Estimated by a model fitted to DFT

{"compound": "Fddd TiGe2(010) on Pnnm OsP2(010)", "method": "ML-estimated r²SCAN+rVV10", "remark": "this method failed a lab check: work of separation", "work of separation W_sep [J m⁻²]": 2.43}
{"compound": "YH2 (110) covered by PdTe (0001)", "method": "ML-estimated r²SCAN+rVV10", "work of separation W_sep [J m⁻²]": 2.41}
{"compound": "Im-3m Mo(100) on Im-3 IrAs3(100)", "method": "ML-estimated r²SCAN+rVV10", "remark": "this method failed a lab check: work of separation", "work of separation W_sep [J m⁻²]": 3.83}
{"compound": "TiTe2 (0001) covered by Nb4AlC3 (0001)", "method": "ML-estimated r²SCAN+rVV10", "work of separation W_sep [J m⁻²]": 1.86}
{"compound": "ZnGa2O4 (100) covered by AgCl (100)", "method": "ML-estimated r²SCAN+rVV10", "work of separation W_sep [J m⁻²]": 0.7}
{"compound": "Pt2Si3 (0001) covered by TaP (001)", "method": "ML-estimated r²SCAN+rVV10", "work of separation W_sep [J m⁻²]": 4.41}
{"compound": "ZnAl2O4 (100) covered by ThSe (100)", "method": "ML-estimated r²SCAN+rVV10", "remark": "this method failed a lab check: work of separation", "work of separation W_sep [J m⁻²]": 2.77}
{"compound": "Gd3NbO7 (111) covered by VNi3 (112)", "method": "ML-estimated r²SCAN+rVV10", "remark": "this method failed a lab check: work of separation", "work of separation W_sep [J m⁻²]": 2.18}
{"compound": "TiGa3 (001) covered by HfSi2 (010)", "method": "ML-estimated r²SCAN+rVV10", "work of separation W_sep [J m⁻²]": 4.06}
{"compound": "I41/amd Sn(110) on Cmce CoGe2(110)", "method": "ML-estimated r²SCAN+rVV10", "work of separation W_sep [J m⁻²]": 2.01}
{"compound": "Pnma BaCeO3(001) on F-43m SiC(110)", "method": "ML-estimated r²SCAN+rVV10", "work of separation W_sep [J m⁻²]": 2.32}
{"compound": "I41/amd YSi2(001) on P63/mmc MoSe2(0001)", "method": "ML-estimated r²SCAN+rVV10", "remark": "this method failed a lab check: work of separation", "work of separation W_sep [J m⁻²]": 0.38}
{"compound": "Sc5Si3 (0001) covered by Co2MnAl (111)", "method": "ML-estimated r²SCAN+rVV10", "work of separation W_sep [J m⁻²]": 3.71}
{"compound": "tetragonal YSi2 (001) covered by Ni3Ge (100)", "method": "ML-estimated r²SCAN+rVV10", "work of separation W_sep [J m⁻²]": 4.67}
{"compound": "P3221 SiO2(01-11) on P-3m1 CaMg2Bi2(0001)", "method": "ML-estimated r²SCAN+rVV10", "work of separation W_sep [J m⁻²]": 1.79}
{"compound": "P-3m1 Ni2In3(10-10) on I4/mcm Hf2Ge(101)", "method": "ML-estimated r²SCAN+rVV10", "work of separation W_sep [J m⁻²]": 2.98}
{"compound": "CaTiO3 (001) covered by LaPt2 (110)", "method": "ML-estimated r²SCAN+rVV10", "remark": "this method failed a lab check: work of separation", "work of separation W_sep [J m⁻²]": 1.66}
{"compound": "Bi2Se3 (0001) covered by NiS (02-21)", "method": "ML-estimated r²SCAN+rVV10", "remark": "this method failed a lab check: work of separation", "work of separation W_sep [J m⁻²]": 0.43}
{"compound": "KAgO (101) covered by AgScSe2 (10-12)", "method": "ML-estimated r²SCAN+rVV10", "work of separation W_sep [J m⁻²]": 0.39}
{"compound": "Fm-3m ErSb(100) on Fm-3m KH(100)", "method": "ML-estimated r²SCAN+rVV10", "remark": "this method failed a lab check: work of separation", "work of separation W_sep [J m⁻²]": 0.48}
{"compound": "Co2Al9 (101) covered by Cd (10-11)", "method": "ML-estimated r²SCAN+rVV10", "work of separation W_sep [J m⁻²]": 2.04}
{"compound": "Sr-ended SrSnO3 (010) (orthorhombic perovskite type)/Fe (110) interface", "method": "ML-estimated r²SCAN+rVV10", "remark": "this method failed a lab check: a work of adhesion's change between two substrates", "work of separation W_sep [J m⁻²]": 1.34}
{"compound": "Pt2Si (100) covered by Ir3Si (001)", "method": "ML-estimated r²SCAN+rVV10", "work of separation W_sep [J m⁻²]": 4.06}
{"compound": "Ru2B3 (10-11) covered by FeCo (110)", "method": "ML-estimated r²SCAN+rVV10", "work of separation W_sep [J m⁻²]": 4.67}
{"compound": "Ca4P2O (001) covered by ErAuSn (110)", "method": "ML-estimated r²SCAN+rVV10", "work of separation W_sep [J m⁻²]": 1.34}
{"compound": "SrRuO3 (100) covered by Cs (110)", "method": "ML-estimated r²SCAN+rVV10", "work of separation W_sep [J m⁻²]": 1.2}
{"compound": "tetragonal HfO2 (101) covered by BaPbO3 (110)", "method": "ML-estimated r²SCAN+rVV10", "work of separation W_sep [J m⁻²]": 1.46}
{"compound": "GaS (0001) covered by V3Sb (111)", "method": "ML-estimated r²SCAN+rVV10", "remark": "this method failed a lab check: work of separation", "work of separation W_sep [J m⁻²]": 1.08}
{"compound": "AgInSe2 (101) covered by WN (10-12)", "method": "ML-estimated r²SCAN+rVV10", "remark": "this method failed a lab check: work of separation", "work of separation W_sep [J m⁻²]": 2.39}
{"compound": "Sb2Te (0001) covered by ZrGe2 (021)", "method": "ML-estimated r²SCAN+rVV10", "work of separation W_sep [J m⁻²]": 0.74}
{"compound": "Fm-3m Al(100) on P4/mmm TaRu(101)", "method": "ML-estimated r²SCAN+rVV10", "work of separation W_sep [J m⁻²]": 3.53}
{"compound": "MnS (100) covered by MgIn2S4 (100)", "method": "ML-estimated r²SCAN+rVV10", "work of separation W_sep [J m⁻²]": 0.62}